Machine-learning estimates.

FeP2 in C2/c by ML-DFT (r2SCAN) => bulk modulus B_0 175 GPa
diamond(100)/HfB2 interface by ML-r²SCAN with HSE06 band edges (remark: this method failed a lab check) => n-SBH 4.14 eV
AlSb(001)/HfB2 interface by ML-DFT (r2SCAN) => interfacial energy γ 2.22 J m⁻²
amorphous Si60Ta26Y14 oxide by ML-hybrid DFT (HSE06) (remark: a learned potential made the glass) => estimated E_g including tail states 5.19 eV
P63mc MgTe(10-10) with a Pm-3n V3Sb(110) overlayer by ML-r²SCAN+rVV10 with HSE06 band edges (remark: this method failed a lab check) => n-SBH 1.12 eV
interface of InAs with Al0.75Ga0.25As0.375Sb0.625 grown on In0.75Ga0.25As(001) by ML-HSE06 + SOC (remark: this method failed a lab check) => barrier height for holes going from InAs to Al0.75Ga0.25As0.375Sb0.625 -0.08 eV
TiCo8 in I4/mmm, Ti and Co on each other's sites, charge: 0 by ML-DFT (r2SCAN) => energy cost of swapping two nearby atoms 0.30 eV
Si(100)/VNi2Ga interface by ML-r²SCAN with HSE06 band edges (remark: this method failed a lab check) => n-SBH 0.45 eV
LaRhIn3 in Pnma by ML-DFT (r2SCAN) => ΔH_f -0.65 eV atom⁻¹
1L MoSe2 in contact with Pd(111) by ML-r²SCAN+rVV10 => work of separation without relaxation 1.32 J m⁻²
Cd5FeSi6O18 in P-1 by ML-hybrid DFT (HSE06) => high-frequency relative permittivity 3.05
amorphous Nb47Si28Al25 oxide by ML-r²SCAN+rVV10 (remark: a learned potential made the glass) => E 70 GPa
a-SiO2/a-HfO2 interface with Ca–Sm oxide interlayer (cation ratio 75:25) by ML-DFT (r2SCAN) (remark: a learned potential made the glass; this method failed a lab check; the HfO2 is largely crystalline) => threshold voltage shift -0.793 V
InGaP2(110)/PtGe interface by ML-DFT (r2SCAN) => interfacial energy γ 0.62 J m⁻²
amorphous Ga0.4Ta0.34Zr0.26O1.97 by ML-r²SCAN+rVV10 (remark: a learned potential made the glass) => formation energy E_f -2.84 eV atom⁻¹
amorphous Ta0.8Bi0.11Ge0.09O2.345 by ML-DFT (r2SCAN) (remark: a learned potential made the glass) => static dielectric constant 18.7
amorphous Zr0.38Si0.32Hf0.3O2 by ML-r²SCAN+rVV10 (remark: a learned potential made the glass) => density 5.57 g/cc
Ca3InAsTe3 in Pm-3m by ML-r²SCAN+rVV10 => modulus of rigidity 27.2 GPa
ScTi2 in Fd-3m, (211) surface by an ML model of the study of adsorption in HSE06 (starting from r²SCAN's structures) => adsorption energy E_ads of HCOO calculated with the HSE06 hybrid functional -3.88 eV
H16C7N3O7 in P-1 by ML-r²SCAN+rVV10 => CBM effective mass 10.9 m_e
1L SnO in contact with Cu(111) by ML-r²SCAN+rVV10 => work of separation without relaxation 1.25 J m⁻²
AcF3 in Pnma by ML-DFT (r2SCAN) => bulk modulus B_0 86 GPa
Zr3Ge in P42/n, (001) facet by an ML model of the study of adsorption in HSE06 (starting from r²SCAN's structures) => oxygen adsorption energy calculated with the HSE06 hybrid functional -3.45 eV
P63mc CdBr2(0001) with a Pmmn Cu3Al(001) overlayer by ML-r²SCAN+rVV10 with HSE06 band edges (remark: this method failed a lab check) => n-SBH 0.38 eV